Ba<sub>4</sub>Ga<sub>3</sub>FeSi<sub>4</sub> (C2) | ML-DFT-r2SCAN | shear modulus 28.0 GPa
Ca<sub>2</sub>Ni<sub>3</sub>RhSi<sub>4</sub> (P-3m1) | ML-DFT-r2SCAN | predicted band gap 0.00 eV
Fm-3m Ca(110) on P63mc GaN(11-20) | ML-r2SCAN+rVV10 (remark: this method failed a lab check) | work of separation 1.95 J/m²
Cd3ZnS4 (I-42m), S on Zn's site, in the growth that favours it most | ML-r2SCAN+rVV10 with HSE06 band edges (remark: further charges may be stable) | formation energy with Fermi level in mid gap 2.11 eV
amorphous SiO2/HfO2 with an oxide layer of 75% Ag and 25% Ca | ML-DFT-r2SCAN (remark: a learned potential made the glass; this method failed a lab check; the HfO2 is largely crystalline) | threshold shift -0.977 V
PbIn<sub>4</sub>Te<sub>7</sub> (Pmn2<sub>1</sub>) | ML-DFT-r2SCAN | electronic permittivity 8.5
Ho<sub>3</sub>Al<sub>5</sub>O<sub>12</sub> (Ia-3d), neutral vacancy on the oxygen sublattice, O-rich growth conditions | ML-DFT-r2SCAN | formation energy 6.98 eV
RaMnPoO<sub>6</sub> (P312) | ML-DFT-HSE06 | electronic permittivity 4.20
La<sub>12</sub>Co<sub>6</sub>Cu (Im-3) | ML-DFT-r2SCAN | plasma frequency 2.00 eV
Ta<sub>2</sub>CuSi<sub>2</sub>Ag (P-4m2) | ML-DFT-r2SCAN | predicted band gap 0.00 eV
Sb (0001) coating on Ta<sub>2</sub>O<sub>5</sub> (111) (B-type pentoxide type) | ML-r2SCAN+rVV10 (remark: this method failed a lab check) | work of separation 0.29 J/m²
KCuF<sub>5</sub> (Immm) | ML-DFT-r2SCAN | static dielectric constant 12.4
NdHo<sub>3</sub>S<sub>6</sub> (P2<sub>1</sub>/m), vacancy on the holmium sublattice | ML-r2SCAN+rVV10 with HSE06 band edges (remark: further charges may be stable; 4f levels left out) | transition level above valence band (0/-1) 0.50 eV
V<sub>4</sub>NiGa<sub>3</sub> (P-4m2) | ML-DFT-r2SCAN | plasma frequency 2.42 eV
Ti<sub>2</sub>MnRh (P4/mmm) | ML-DFT-r2SCAN | plasma frequency 3.33 eV
LiFeF<sub>4</sub> (Cmmm) | ML-r2SCAN+U | hole mass 5.3 m_e
amorphous Si67Ba18Co15 oxynitride with 16% N | ML-r2SCAN+rVV10 (remark: a learned potential made the glass) | Young's modulus 72 GPa
InP/amorphous Hf<sub>0.9</sub>P<sub>0.1</sub>O<sub>2.05</sub> interface | ML-r2SCAN with hybrid band edges (remark: a learned potential made the glass; this method failed a lab check) | electron barrier 2.88 eV
HgGeF<sub>6</sub> (0001) surface (R-3) | ML-DFT-r2SCAN | surface energy 0.33 J/m²
Sr<sub>3</sub>Zn<sub>9</sub>Ga<sub>2</sub>CoB<sub>3</sub>O<sub>21</sub> (P6<sub>3</sub>mc) | ML-GW (G0W0 from r2SCAN) | predicted band gap 3.34 eV
PbSn<sub>x</sub>Ti<sub>1−x</sub>O<sub>3</sub> (x = 0.5)/SrSnO<sub>3</sub> on SrTiO<sub>3</sub>(001) | an ML model of a dielectric-dependent hybrid with spin–orbit coupling (remark: this method failed a lab check) | electron barrier from the first layer into the second 0.05 eV
K<sub>4</sub>Ce<sub>3</sub>BiSe<sub>8</sub> (R-3m) | ML-DFT-r2SCAN | electronic permittivity 5.23
Nb(110) on HfN(110) (rock salt structure) | ML-r2SCAN+rVV10 (remark: this method failed a lab check) | work of separation 4.00 J/m²
melt-quenched amorphous 41.8P<sub>2</sub>O<sub>5</sub>–58.2SiO<sub>2</sub> (mol%) | ML-r2SCAN+rVV10 (remark: a learned potential made the glass) | Young's modulus 56 GPa